Within ML-r2SCAN meta-GGA, Ga3FeAs3Ir2 [C222, No. 21] is found to have a root mean square (RMS) electron velocity on the Fermi surface of 2.87 ×10⁵ m/s. Within ML-r2SCAN meta-GGA, TaCuGa [Cmcm, No. 63] is found to have a root mean square (RMS) electron velocity on the Fermi surface of 5.23 ×10⁵ m/s.